ML estimates (not calculations).

Q: What does ML-r²SCAN+U give for BiLu2HfO8 (space group Cmmm)?
A: The transverse sound speed is 2.89 km/s.

Task: estimate the ML-DFT (r2SCAN) result for HfMg2Zn5 (space group Immm).
Answer: transverse sound speed 2.37 km/s

Task: estimate the ML-DFT (r2SCAN) result for TiGe4Nb (space group P-3m1).
Answer: transverse sound speed 3.54 km/s

Task: estimate the ML-r²SCAN+rVV10 result for PbTiO4 (space group Imm2).
Answer: transverse sound speed 2.75 km/s

Q: What does ML-DFT (r2SCAN) give for Ba2MnAl3V2 (space group Pmmm)?
A: The transverse sound speed is 2.51 km/s.

Task: estimate the ML-DFT (r2SCAN) result for Ba3Ag2Ir (space group P4/mmm).
Answer: transverse sound speed 1.38 km/s

Q: What does ML-DFT (r2SCAN) give for TiNi9Zn2 (space group P4/mmm)?
A: The transverse sound speed is 3.23 km/s.

Task: estimate the ML-DFT (r2SCAN) result for Zr3Be2 (space group P4_2/mnm).
Answer: transverse sound speed 3.03 km/s

Q: What does ML-r²SCAN+rVV10 give for FeAlAg (space group Cmcm)?
A: The transverse sound speed is 2.54 km/s.

Q: What does ML-r²SCAN+U give for MnVF4 (space group C2/c)?
A: The transverse sound speed is 2.69 km/s.

Q: What does ML-DFT (r2SCAN) give for Hf2MnB (space group C2/m)?
A: The transverse sound speed is 2.57 km/s.

Task: estimate the ML-DFT (r2SCAN) result for Nb4Zn3FeNi4Os4 (space group P2_1/m).
Answer: transverse sound speed 2.67 km/s

Q: What does ML-DFT (r2SCAN) give for Ba2Fe4CO3 (space group Amm2)?
A: The transverse sound speed is 2.83 km/s.

Q: What does ML-r²SCAN+rVV10 give for Ra3ZnTe4 (space group P-43m)?
A: The transverse sound speed is 1.34 km/s.

Task: estimate the ML-r²SCAN+U result for CuMgPu2O8 (space group Cmmm).
Answer: transverse sound speed 2.67 km/s

Task: estimate the ML-DFT (r2SCAN) result for CrAsP (space group C2/m).
Answer: transverse sound speed 3.95 km/s